Values estimated by a neural network (not calculations).

La2YAs2NbO12 (No. 15) by ML-HSEsol => high-frequency dielectric constant 3.68
RhCoBaO6 (No. 1) by ML-hybrid DFT (HSE06) => high-frequency dielectric constant 7.46
Ag2K2GeS4 (No. 70) by ML-DFT (r2SCAN) => high-frequency dielectric constant 4.65
Cd2Ge2As3P (No. 5) by ML-DFT (r2SCAN) => clamped-ion permittivity ε∞ computed with the r2SCAN functional 13.5
Cu2BGaS4 (I-42m) by ML-DFT (r2SCAN) => clamped-ion permittivity ε∞ computed with the r2SCAN functional 7.48
WVNa5Se8 (No. 5) by ML-hybrid DFT (HSE06) => high-frequency dielectric constant 5.37
Sn2Ga2RaO8 (No. 15) by ML-DFT (r2SCAN) => high-frequency dielectric constant 3.42
PbPr6O20V4 (No. 2) by ML-hybrid DFT (HSE06) => high-frequency dielectric constant 4.11
PbPoO3 (No. 14) by ML-DFT (r2SCAN) => high-frequency dielectric constant 5.52
Au2In2Se3S (No. 12) by ML-r²SCAN and r²SCAN+rVV10 => high-frequency dielectric constant 7.45
Ca2TiSnO6 (P21/c) by ML-HSE06, on the structure from HSEsol => optical dielectric constant ε∞ calculated with HSE06 4.21
WBO4 (No. 141) by ML-hybrid DFT (HSE06) => high-frequency dielectric constant 5.03
scheelite HfGeO4 by ML-DFT (r2SCAN) => high-frequency dielectric constant 4.28
Ti3Fe7O15 (No. 9) by ML-r²SCAN+U and HSE06 => high-frequency dielectric constant 5.84
CeZnK2SeS3 (No. 8) by ML-DFT (r2SCAN) => clamped-ion permittivity ε∞ computed with the r2SCAN functional 5.49
BaV2In6Te5O9 (Fdd2) by ML-hybrid DFT (HSE06) => high-frequency dielectric constant 5.98